Estimated by a model fitted to DFT

ML-predicted r²SCAN+rVV10 predicts that I4/mmm SrGa4(103) on Pm-3m BaZrO3(100) (remark: this method failed a lab check: work of separation) has a W_sep of 1.1 J/m^2.
ML-predicted r²SCAN+rVV10 predicts that cubic sodium (111) deposited on tetragonal NiSi₃P₄ (102) (remark: this method failed a lab check: work of separation) has a W_sep of 1.3 J/m^2.
ML-predicted r²SCAN+rVV10 gives cubic K₃OI (100) deposited on tetragonal tribarium silicate (001) a W_sep of 1 J/m^2.
ML-predicted r²SCAN+rVV10 predicts that cubic yttrium dodecaboride (111) deposited on tetragonal cobalt distannide (110) has a W_sep of 2.8 J/m^2.
ML-predicted r²SCAN+rVV10 predicts that monoclinic molybdenum ditelluride (001) deposited on rhombohedral magnesium titanate (01-12) (remark: this method failed a lab check: work of separation) has a W_sep of 0.3 J/m^2.
ML-predicted r²SCAN+rVV10 predicts that hexagonal niobium nitride (10-10) deposited on hexagonal YGa₂ (0001) has a W_sep of 3.1 J/m^2.
ML-predicted r²SCAN+rVV10 predicts that cubic LaZn (110) deposited on cubic Mo₃Ga (100) has a W_sep of 3.1 J/m^2.
ML-predicted r²SCAN+rVV10 predicts that cubic niobium (100) deposited on hexagonal cadmium sulfide (11-20) (remark: this method failed a lab check: work of separation) has a W_sep of 2.2 J/m^2.
ML-predicted r²SCAN+rVV10 gives Pm-3m YAg(100) on P42/nmc Zn3P2(001) (remark: this method failed a lab check: work of separation) a W_sep of 2.6 J/m^2.
ML-predicted r²SCAN+rVV10 gives cubic aluminum antimonide (110) deposited on orthorhombic Cu₃AsS₄ (010) a W_sep of 0.9 J/m^2.
ML-predicted r²SCAN+rVV10 predicts that Cmcm TiSi2(010) on P-421m BaS3(001) (remark: this method failed a lab check: work of separation) has a W_sep of 2.3 J/m^2.
ML-predicted r²SCAN+rVV10 gives P63/mmc Ti2AlN(0001) on I4/mcm Fe2B(001) a W_sep of 5.4 J/m^2.
ML-predicted r²SCAN+rVV10 predicts that tetragonal dihafnium silicide (001) deposited on cubic molybdenum (100) has a W_sep of 5.5 J/m^2.
ML-predicted r²SCAN+rVV10 gives rhombohedral Pt₃Te₄ (0001) deposited on hexagonal niobium gallium carbide (0001) a W_sep of 2.5 J/m^2.
ML-predicted r²SCAN+rVV10 gives P4/nmm BaHBr(001) on P42/mnm ZnSb2O6(100) a W_sep of 0.8 J/m^2.
ML-predicted r²SCAN+rVV10 gives Pnma Ni3B(010) on R-3m SnSb2Te4(0001) (remark: this method failed a lab check: work of separation) a W_sep of 2.1 J/m^2.